Formula	Space group	System	Method	Result
MnReB3Br	Pmma	(001) surface	ML-r2SCAN meta-GGA	NH₃ adsorption energy (r2SCAN) -0.70 eV
NiO	P6₃/mmc, No. 194	(101̄1) surface	ML-RPBE	RPBE adsorption energy of O 1.86 eV
Ba₂PtAuN	P4/mmm, No. 123	(001) surface	an ML model of the study of adsorption in HSE06+D4 (starting from r²SCAN's structures)	ΔE_ads of H (HSE06-D4) -0.41 eV
Cs3Hf3AlC16	Cmcm	(130) surface	ML-r2SCAN meta-GGA	CO adsorption energy (r2SCAN) -1.15 eV
Sr₁₈Nb₆In₆N₁₁	P1̄, No. 2	(001) surface	ML-BEEF-vdW, on RPBE's structures	H adsorption energy (BEEF-vdW) -0.56 eV
La3PtO7	Cmcm	(112) surface	an ML model of the study of adsorption in HSE06+D4 (starting from r²SCAN's structures)	ΔE_ads of O (HSE06-D4) 2.35 eV
Sr₂Cu₆GaAl	R3̄m, No. 166	(101̄4) surface	ML-RPBE	RPBE adsorption energy of O -1.40 eV
Ba₂Zn₇In	P4̄m2, No. 115	(112) surface	ML-RPBE	RPBE adsorption energy of O -0.81 eV
IrCu	P4/mmm, No. 123	(101) surface	ML-BEEF-vdW, on RPBE's structures	N adsorption energy (BEEF-vdW) -0.13 eV
RuPdGa2	P4/mmm	(102) surface	ML-r2SCAN meta-GGA	E_ads(S) from r2SCAN -1.40 eV
Sc₂NbN	Immm, No. 71	(010) surface	ML-RPBE	RPBE adsorption energy of H -0.86 eV
Cu5Ga	Cmmm	(131) surface	ML-RPBE	RPBE adsorption energy of N 1.21 eV
FeCoIrGa	F4̄3m, No. 216	(100) surface	ML-r2SCAN meta-GGA	E_ads(H) from r2SCAN -0.74 eV
TaSi2	P6422	(11-21) surface	ML-BEEF-vdW, on RPBE's structures	O adsorption energy (BEEF-vdW) -1.46 eV
Y₄V₃Ge₁₆	P4/mmm, No. 123	(001) surface	an ML model of the study of adsorption in HSE06 (starting from r²SCAN's structures)	HSE06 adsorption energy of OH -0.41 eV
ZrSc₂Ti₄	I4/mmm, No. 139	(112) surface	ML-RPBE	RPBE adsorption energy of N -3.14 eV